| crystal | symmetry | method | remark | result |
|---|---|---|---|---|
| FrYHgSe3 | Cmcm | ML-r2SCAN+rVV10 | - | shear modulus μ 16.5 GPa |
| β-In0.5Al1.5O3/β-Ga1.75In0.25O3 heterostructure (substrate: β-Al0.75In0.5Ga0.75O3(−201)) | - | an ML model of a dielectric-dependent hybrid + SOC | this method failed a lab check | band offset CBM(β-In0.25Ga1.75O3) − CBM(β-Al1.5In0.5O3) -1.04 eV |
| (TiH4)2S2O8 | P-1 | ML-r2SCAN+rVV10 | - | formation energy per atom -1.54 eV per atom |
| a-HfO2 with a ZrBa metal gate | - | ML-r2SCAN meta-GGA | a learned potential made the glass | unrelaxed Wad 2.45 J/m^2 |